These calculated values have been blurred a little, so none is exact

| Crystal | Space group | System | Method | Remark | Result |
|---|---|---|---|---|---|
| rhombohedral LaAlO3 | - | diffusing H interstitials [+1] | approximate r2SCAN | - | migration barrier (in all three dimensions) 0.2 eV |
| fcc Al | - | Mn_Al–V_Al complex | approximate r2SCAN | - | long-range migration barrier (in all three dimensions) 1.31 eV |
| SiC | F-43m | hafnium migration by the interstitial mechanism, 3C, charge +4 | approximate r2SCAN | - | energy barrier for diffusion (excluding formation) (in all three dimensions) 2.37 eV |
| Al2O3 | R-3c | N in interstitial configuration, q = +3, corundum | approximate r2SCAN | r2SCAN's barrier changed by +0.36 eV from the smaller supercell to the larger, so it may not be converged in the cell's size | migration barrier (in all three dimensions) 3.02 eV |